Rough figures, taken from calculations and perturbed at random.

For the hole barrier from the first layer into the second of the InAs/AlAsSb (Sb fraction 0.75) heterojunction grown on GaSb(110), approximate HSE06 + spin-orbit coupling yields about -0.1 eV.
In approximate HSE06 + spin-orbit coupling, the hole barrier from the first layer into the second associated with Al0.375Ga0.625As0.875P0.125/AlAs on GaAs(110) is 0.5 eV.
Going by approximate HSE06 + spin-orbit coupling, the hole barrier from the first layer into the second for the AlGaN (Al fraction 0.5625)/AlGaN (Al fraction 0.375) heterojunction grown on GaN(0001) (remark: this method failed a lab check: barrier for holes) should be about -0.24 eV.
Note on the HgZnTe (Hg fraction 0.125)/ZnTe heterojunction grown on ZnTe(110): hole barrier from the first layer into the second with approximate HSE06 + spin-orbit coupling is about 0.19 eV.
If you need the hole barrier from the first layer into the second for Zn0.0625Cd0.9375Te/Hg0.25Mg0.75Te on CdTe(001), approximate HSE06 + spin-orbit coupling gives 0.20 eV.
Entry for the GaSb/In₀.₀₆₂₅Al₀.₉₃₇₅As₀.₇₅Sb₀.₂₅ heterojunction grown on InAs₀.₆₂₅P₀.₃₇₅(001): approximate HSE06 + spin-orbit coupling hole barrier from the first layer into the second = about 0.80 eV.
